C14H12O4 (P-1), (1-10) surface by ML-r²SCAN -> γ_surf 0.10 J/m2
cubic CaO(100) on top of tetragonal ZnSb2O6(100) by ML-r2SCAN+rVV10 with HSE06 band edges -> valence band offset Ev(film) − Ev(substrate) 2.61 eV
W8Eu4SrK3O32 (P1, triclinic) by ML-r²SCAN -> modulus of rigidity 31.7 GPa
amorphous Sb24Ge25Se51 by ML-r2SCAN+rVV10 (remark: a learned potential made the glass) -> Young's modulus 23.8 GPa
AgPd3Mn2 (P3_1, trigonal) by ML-r²SCAN -> modulus of rigidity 52 GPa
F-43m CdS(110) on P-3m1 Pd3P2S8(0001) by ML-r2SCAN+rVV10 with HSE06 band edges -> valence band offset Ev(film) − Ev(substrate) 0.80 eV
a-Hf0.47Y0.38Sr0.15O1.66 by ML-r2SCAN with HSE06's shift (remark: a learned potential made the glass; this method failed a lab check) -> estimated optical band gap Eg from the Tauc plot 5.46 eV
interface of KTaO3 with K0.5Ag0.5NbO3 on BaTiO3(001) by an ML model of a dielectric-dependent hybrid+SOC (remark: this method failed a lab check) -> valence band offset Ev(first layer) − Ev(second layer) -0.50 eV
Ta3MoP6O24 (R3, rhombohedral) by ML-r2SCAN+U -> me* 6.3 mₑ
bilayer Nb2PtSe7 by ML-r2SCAN+rVV10 (remark: this method failed a lab check) -> separation energy per unit area 0.342 J/m2
Mn in Pt at 400 K by ML-r²SCAN -> grain boundary segregation free energy 0.07 eV
FeSi23O48 (C2, monoclinic) by ML-r²SCAN -> me* 28 mₑ
a-Hf0.79Ta0.14La0.07O2.04 by ML-r²SCAN (remark: a learned potential made the glass) -> εs 19.8
GaGdTeO6 (P-42_1m, tetragonal) by ML-HSE -> estimated Eg 4.33 eV
Fe2Ge (P63/mmc), (11-20) surface by an ML model of the study of adsorption in HSE06 (starting from r2SCAN's structures) -> E_ads(S) from HSE06 -1.81 eV
Al5AgSe4S4 (P-42m, tetragonal) by ML-r²SCAN (remark: without LO-TO splitting) -> highest Γ-point phonon frequency 488 cm^-1
LuLiAgF5 (C2/c, monoclinic) by ML-r²SCAN -> hole mass 15.9 mₑ
tetragonal TiAlN2(001) [rock salt (100)] contact on SiO2(001) [I-42d], fit 2 by ML-r2SCAN+rVV10 with HSE06 band edges (remark: this method failed a lab check) -> Schottky barrier height for electrons 2.49 eV
VAlLiF6 (P-31c, trigonal) by ML-HSE -> electronic part of the relative permittivity (εel) 2.06
KTlPbO4 (Cmcm) by ML-r²SCAN -> formation energy -1.09 eV atom⁻¹
interface of CdTe with In0.25Al0.75As on CdS0.5Te0.5(001) by ML-HSE06+SOC (remark: this method failed a lab check) -> conduction band offset Ec(second layer) − Ec(first layer) -0.07 eV
Nb2SrO6 (C222_1, orthorhombic), migration of the Sr vacancy, ion charge: 2, path: the easiest by ML-r2SCAN on a learned potential's paths -> migration barrier Em 2.42 eV
cubic FeNi3(111) contact on orthorhombic ZrGeTe4(010) by ML-r2SCAN+rVV10 with HSE06 band edges (remark: this method failed a lab check) -> Schottky barrier height for electrons 0.31 eV
C11H13ON4Pt (P1, triclinic) by ML-r2SCAN+rVV10 -> estimated Eg 2.42 eV